Surrogate-model predictions

{"compound": "ScGe (001) (Cmcm) deposited on TiGa3 (001) (I4/mmm)", "method": "ML-estimated r²SCAN+rVV10", "interfacial work of separation [J/m²]": 2.25}